Properties predicted by machine learning for known or invented materials.

We ran ML-r2SCAN+rVV10 with HSE06 band edges on the YCuS₂ (100)/ZrSe₂ (0001) interface and found that its valence-band offset (YCuS₂ minus ZrSe₂) is -0.3 eV.

We ran ML-r2SCAN+rVV10 with HSE06 band edges on the ThCl₄ (100)/TiS₂ (0001) interface and found that its valence-band offset (ThCl₄ minus TiS₂) is -2.7 eV.